According to ML-r²SCAN+rVV10 with HSE06 band edges, cubic PbS(100) grown on orthorhombic Y3TaO7(010), fit 2 has a valence offset (film less substrate) of 2.2 eV. According to ML-r²SCAN+rVV10, the orthorhombic CaTi2O4(001)/orthorhombic Ag2O3(010) interface (remark: this method failed a lab check) has a work of separation of 5.9 J/m². At the ML-r²SCAN level, melt-quenched amorphous TiWAl (atomic ratio Ti:W:Al = 59:22:19) (remark: a learned potential made the glass; the modulus is about 15% above a fully relaxed glass's) shows a Young's modulus of 122 GPa. At the ML-r²SCAN level, Sr3Si2Ni13P14 (space group P6/mmm, #191) shows a plasma frequency of 3.2 eV. At the ML-r²SCAN+rVV10 level, the tetragonal ZrO2(001)/monoclinic InGa3N4(010) [wurtzite (11-20)] interface (remark: this method failed a lab check) shows a work of separation of 2.0 J/m². At the ML-r²SCAN level, a neutral vacant Pt site (Va_Pt) in Ho2IrPt3 (space group P3m1, #156) (Pt-rich conditions) shows a formation energy of 1.8 eV. According to ML-r²SCAN+rVV10, glassy B–Si–O–N (24.1 at.% B, 18.2 at.% Si, 27.7 at.% O and 30 at.% N) (remark: a learned potential made the glass) has a density of 2.3 g/cm³. At the ML-r²SCAN level, Mg4ScInSb2O12 (space group P21/c) shows a hole mass of 4 m_e.